compound; method; rigid work of separation [J m-2]
single-layer InSe in contact with Ni(100); ML-r²SCAN+rVV10; 1.88
monolayer ZrS2 on ZrSiTe; ML-r²SCAN+rVV10; 0.26
single-layer HfSe₂ in contact with Mo(110); ML-r²SCAN+rVV10; 1.57
single-layer InSe in contact with NiSi₂(110); ML-r²SCAN+rVV10; 0.33
single-layer SnS₂ in contact with Al(111); ML-r²SCAN+rVV10; 6.66
single-layer WSi₂N₄ in contact with Pt(110); ML-r²SCAN+rVV10; 0.74
single-layer PdS₂ in contact with ZrTe₂; ML-r²SCAN+rVV10; 0.26
single-layer GeS in contact with Al(110); ML-r²SCAN+rVV10; 1.12
single-layer MoSe₂ in contact with NiAl(110); ML-r²SCAN+rVV10; 0.74
single-layer MoSe₂ in contact with Zn(0001); ML-r²SCAN+rVV10; 0.46
monolayer MoTe2 on PdBi2; ML-r²SCAN+rVV10; 0.35
single-layer HfS₂ in contact with Au(111); ML-r²SCAN+rVV10; 0.53
single-layer MoSe₂ in contact with Bi(01-12); ML-r²SCAN+rVV10; 0.36
monolayer MoSi2N4 on Nb(110); ML-r²SCAN+rVV10; 0.49
single-layer PtS₂ in contact with Pd(111); ML-r²SCAN+rVV10; 1.75
single-layer PtTe₂ in contact with Au(100); ML-r²SCAN+rVV10; 1.06